# Approximate values from a learned model for real and hypothetical materials (not calculations)

ML-r²SCAN+rVV10 run on TcNCl (2L) (remark: this method failed a lab check) finished: work of separation = 0.271 J/m²
ML-DFT-r2SCAN run on film of ScPt3 on c-BN(110) finished: interface energy = 3.53 J/m²
ML-DFT-r2SCAN run on hexagonal germanium [P63/mmc], Cr at infinite dilution finished: heat of solution from its element = 1.43 eV
ML-r²SCAN+rVV10 with HSE06 band edges run on BaF2(111)/BAs(111)A heterojunction, fit 2 finished: valence offset (film less substrate) = -5.40 eV
ML-DFT-r2SCAN run on film of Ti3V on ZrO2 (remark: a learned potential made the glass; this method failed a lab check) finished: effective work function = 3.76 eV
ML-DFT-r2SCAN run on monoclinic As1 Na1 Nb2 O8 [P21/c] finished: hole mass = 7.9 m_e
ML-r²SCAN+rVV10 run on amorphous Ca73Al27 at 2.171 g/cm³ (remark: a learned potential made the glass) finished: formation energy = 0.02 eV/atom
ML-r²SCAN with hybrid band edges run on amorphous Si0.7Zr0.3O2 on GaN (remark: a learned potential made the glass; this method failed a lab check) finished: electron barrier = 3.18 eV
ML-r²SCAN+rVV10 run on non-crystalline Ti0.89Zr0.11O1.769N0.154 (remark: a learned potential made the glass) finished: Young's modulus = 135 GPa
ML-DFT-HSE06 run on cubic yttrium carbonate [I213], Li_i defect (remark: further charges may be stable) finished: transition level above valence band (+1/0) = 6.14 eV
ML-DFT-r2SCAN run on orthorhombic niobium oxyphosphate [Pna21] finished: shear modulus = 51 GPa
ML-DFT-r2SCAN run on rhombohedral samarium(III) telluride(0001) surface [R-3m] finished: adsorption energy of H by r2SCAN = 1.37 eV